Machine-learning estimates, not calculations

## InGaZnO4 in P2/m, B on Zn's site next to interstitial Li, an ordered alloy
ML-estimated HSE06 results
Eb (positive means attraction) for Fermi energy at the conduction band edge: 0.01 eV

## ordered Hf₀.₅Zr₀.₅O₂ in Pc, As–S defect pair (As_Hf–S_O), an ordered alloy
ML-estimated HSE06 results
Eb (positive means attraction) for neutral pair from neutral constituents: 1.1 eV

## zircon-type HfSiO₄, Ge–Mn defect pair (Ge_Hf–Mnᵢ)
surrogate HSE06 results
Eb (positive means attraction) for Ge_Hf′′ + Mnᵢ× → (Ge_Hf–Mnᵢ)′′: 1.29 eV

## monoclinic ZrO2 in P21/c, Al on Zr's site next to W on Zr's site
surrogate HSE06 results
Eb (positive means attraction) for Al_Zr′ + W_Zr•• → (Al_Zr–W_Zr)•: 0.74 eV

## zinc-blende Si₀.₅Ge₀.₅, Ag–B defect pair (Ag_Si–B_Si), an ordered alloy
estimated HSE06 results
Eb (positive means attraction) for neutral pair from neutral constituents: 0.42 eV

## C in Fd-3m, As on C's site next to Cu on C's site
ML-HSE06 results
Eb (positive means attraction) for neutral pair from neutral constituents: 6.07 eV

## Si2N2O in Cmc21, S on N's site next to Sn on Si's site
ML-estimated HSE06 results
Eb (positive means attraction) for neutral pair from neutral constituents: 1.32 eV

## β-Si₃N₄ in P6₃/m, Hf–Mn defect pair (Hf_Si–Mnᵢ)
ML-HSE06 results
Eb (positive means attraction) for neutral pair from neutral constituents: 0.62 eV

## Ge-I, Te–H defect pair (Te_Ge–Hᵢ)
surrogate HSE06 results
Eb (positive means attraction) for Fermi energy at the valence band edge: 0.41 eV

## 4H-SiC in P63mc, Ge on Si's site next to interstitial H
estimated HSE06 results
Eb (positive means attraction) for Fermi energy at the conduction band edge: -0.02 eV

## wurtzite ZnO in P63mc, La on Zn's site next to interstitial F
ML-predicted HSE06 results
Eb (positive means attraction) for neutral pair from neutral constituents: 2.97 eV

## diamond cubic Si in Fd-3m, P–Cu defect pair (P_Si–Cuᵢ)
surrogate HSE06 results
Eb (positive means attraction) for P_Si• + Cuᵢ• → (P_Si–Cuᵢ)••: -0.46 eV

## monoclinic HfO₂ in P2₁/c, Br–Na defect pair (Br_O–Na_Hf)
surrogate HSE06 results
Eb (positive means attraction) for Br_O• + Na_Hf′ → (Br_O–Na_Hf)×: 2.18 eV

## bixbyite In2O3 in Ia-3, Na on In's site next to interstitial O
ML-estimated HSE06 results
Eb (positive means attraction) for neutral pair from neutral constituents: 2.57 eV

## theta-Al₂O₃, Al–vacancy defect pair (Al_O–Va_Al)
surrogate HSE06 results
Eb (positive means attraction) for Al_O••• + Va_Al′ → (Al_O–Va_Al)••: 7.72 eV

## 2H-AlN, B–K defect pair (B_Al–Kᵢ)
ML-HSE06 results
Eb (positive means attraction) for B_Al× + Kᵢ• → (B_Al–Kᵢ)•: 0.49 eV

## wurtzite BeO in P63mc, F on O's site next to interstitial Fe
ML-predicted HSE06 results
Eb (positive means attraction) for Fermi energy at the conduction band edge: 0.19 eV

## 2H-WSe₂, H–Mn defect pair (Hᵢ–Mnᵢ)
surrogate HSE06 results
Eb (positive means attraction) for Hᵢ• + Mnᵢ• → (Hᵢ–Mnᵢ)••: 0.18 eV

## hexagonal La₂O₃ in P-3m1, Al–Sc defect pair (Al_La–Sc_La)
ML-estimated HSE06 results
Eb (positive means attraction) for Al_La′ + Sc_La× → (Al_La–Sc_La)′: 0.05 eV

## wurtzite GaN in P6₃mc, In–Cu defect pair (In_Ga–Cuᵢ)
ML-estimated HSE06 results
Eb (positive means attraction) for In_Ga× + Cuᵢ• → (In_Ga–Cuᵢ)•: 0.1 eV

## alpha-quartz SiO₂, Fe–H defect pair (Feᵢ–Hᵢ)
surrogate HSE06 results
Eb (positive means attraction) for Feᵢ× + Hᵢ× → (Feᵢ–Hᵢ)×: 1.67 eV

## ceria (CeO₂), F–Mg defect pair (F_O–Mg_Ce)
ML-HSE06 results
Eb (positive means attraction) for neutral pair from neutral constituents: 2.93 eV

## cubic Sc₂O₃ in Ia-3, C–Cl defect pair (C_Sc–Cl_O)
ML-estimated HSE06 results
Eb (positive means attraction) for neutral pair from neutral constituents: 3.46 eV

## B3 AlAs, Cl–Ge defect pair (Cl_As–Ge_Al)
ML-HSE06 results
Eb (positive means attraction) for Cl_As× + Ge_Al• + 2 e⁻ → (Cl_As–Ge_Al)′: 0.97 eV

## rutile GeO₂ in P4₂/mnm, Fe–N defect pair (Fe_Ge–Nᵢ)
surrogate HSE06 results
Eb (positive means attraction) for Fe_Ge× + Nᵢ•• → (Fe_Ge–Nᵢ)••: 0.84 eV

## ZnTe in F-43m, Ga on Zn's site next to interstitial Ni
ML-estimated HSE06 results
Eb (positive means attraction) for Fermi energy at the conduction band edge: 0.33 eV

## c-BN, La–O defect pair (La_B–O_N)
surrogate HSE06 results
Eb (positive means attraction) for La_B• + O_N• → (La_B–O_N)••: 0.73 eV

## 2H-WS₂ in P6₃/mmc, N–Y defect pair (N_S–Y_W)
ML-predicted HSE06 results
Eb (positive means attraction) for N_S× + Y_W′ → (N_S–Y_W)′: 0.56 eV

## rock-salt MgO, Li–Sn defect pair (Li_Mg–Sn_Mg)
ML-HSE06 results
Eb (positive means attraction) for Fermi energy at the conduction band edge: 0.02 eV

## GaSb-I, Zn–N defect pair (Zn_Ga–Nᵢ)
estimated HSE06 results
Eb (positive means attraction) for Fermi energy at mid-gap: 0.05 eV

## rhombohedral AlLaO₃, B–Sn defect pair (B_Al–Sn_Al)
estimated HSE06 results
Eb (positive means attraction) for B_Al• + Sn_Al• → (B_Al–Sn_Al)••: 0.07 eV

## zinc-blende ZnS in F-43m, As on Zn's site next to Li on Zn's site
surrogate HSE06 results
Eb (positive means attraction) for neutral pair from neutral constituents: 2.79 eV